To the reader: each result here is what a machine-learned model estimates the named functional would give, not a calculation or measurement. Some random noise has been added.

Checked the estimated r2SCAN segregation energy (minimum dopant energy over interface sites minus its energy within the semiconductor) for the P_Si substitutional defect in the interfacial region of Pd₃Sn/SiGe(001) (remark: an idealized interface) and got -0.5 eV.
In the case of interstitial molybdenum in the interfacial region of TiCu₂Al/SiGe(110) (remark: an idealized interface), the dopant segregation energy (best interface site relative to the semiconductor interior, negative if the interface is preferred) from estimated r2SCAN is -2.3 eV.
The predicted segregation energy (final minus initial energy as the dopant leaves the semiconductor interior for the best interface site) for a single sulfur atom replacing Si at the Si(001) face beneath a layer of CuTe (remark: an idealized interface), using estimated r2SCAN, is about -1.3 eV.
Checked the estimated r2SCAN dopant segregation energy (positive if the dopant prefers the semiconductor interior to every interface site) for an interface between CuAl and Si(110) containing a single indium atom replacing Si (remark: an idealized interface) and got -0.93 eV.
According to estimated r2SCAN, the segregation energy per atom (most stable interface position minus a position inside the semiconductor) for a single carbon interstitial at the interface between Al₀.₆Nd₀.₄O₁.₅ and Si(001) (remark: an idealized interface; a learned potential made the glass) equals about -1.70 eV.
The estimated r2SCAN best-site segregation energy (interface minus semiconductor interior) for an interface between Hf₀.₅Zr₀.₅O₁.₄₅N₀.₃₆ and Si(001) containing one lithium atom in an interstitial position (remark: an idealized interface; a learned potential made the glass) is -2.1 eV.
For the bulk-to-interface segregation energy of the Mn_i defect where ScPd₂Ga (relaxed from COD 1523491) meets Ge(001) (remark: an idealized interface), estimated r2SCAN yields -2.7 eV.
If you need the interface segregation energy (referenced to the dopant inside the semiconductor, negative if the best interface site attracts it) for a single manganese interstitial at the plane of contact between Ni₃Ge and Si(110) (remark: an idealized interface), estimated r2SCAN gives about -2.4 eV.
The estimated r2SCAN data give the segregation energy for an interstitial hafnium atom at the boundary between Si(001) and a film of RhSn₂ (remark: an idealized interface) as about -3.2 eV.
Next is the As_Si substitutional defect at the boundary between Si(001) and a film of PtZn (remark: an idealized interface), where estimated r2SCAN puts the segregation energy per dopant atom at -0.82 eV.
The value we adopt for the estimated r2SCAN interfacial segregation energy (energy at the preferred interface site, taking the semiconductor interior as zero) of interstitial silver at the interface of TiAl₃ on Si(111) (remark: an idealized interface) is about -2.18 eV.
